These calculated values have been blurred a little, so none is exact.

System: the phosphorus dopant replacing silicon at film site 13, next to 6 Ti and 1 Si atoms, in sample 8 of an amorphous Ti0.50Si0.50 contact to silicon; functional: approximate r2SCAN (Ansatz, unrelaxed, k points: 2); ΔSBH for electrons: 0.05 eV.
In the approximate r2SCAN (VASP, relaxed) description of the Sb-doped a-Ti0.62(Si,Ge)0.38/Si0.5Ge0.5 interface (sample 3, dopant on Si site 1 in layer 1, coordination 3 Ti + 2 Ge + 1 Si), the ΔSBH for electrons is 0.19 eV.
Estimated ΔSBH for electrons for the gallium impurity occupying silicon site 3 in plane 3, surrounded by 4 Si, at an amorphous Ni0.50Si0.50 contact on silicon (sample 4) (approximate r2SCAN (VASP, unrelaxed)): 0.4 eV.
Here the ΔSBH for electrons for B for Si in plane 2 (site 4, with 1 Ti and 4 Si as neighbours) at a contact of amorphous Ti0.33Si0.67 on Si, sample 1 is given by approximate r2SCAN (Ansatz, unrelaxed) as about 0.21 eV.
Turning to the Ga-doped a-Ti0.62(Si,Ge)0.38/Si0.5Ge0.5 interface (sample 3, dopant on Si site 1 in layer 1, coordination 3 Ti + 2 Ge + 1 Si), the approximate r2SCAN (VASP, relaxed, k points: 4) ΔSBH for electrons amounts to about -0.06 eV.
Approximate r2SCAN (VASP, unrelaxed) ΔSBH for electrons for Sb for Si in plane 4 (site 1, with 1 Ge and 3 Si as neighbours) at a contact of amorphous Ti0.33(Si,Ge)0.67 on Si0.5Ge0.5, sample 4: -0.64 eV.
Question: For Sb substituting for Si in atomic layer 2 of the interface between amorphous Ti0.50Si0.50 and Si (site 3, coordinated by 2 Ti and 3 Si, sample 23), what is the ΔSBH for electrons in approximate r2SCAN (VASP, relaxed)? Answer: -0.19 eV.
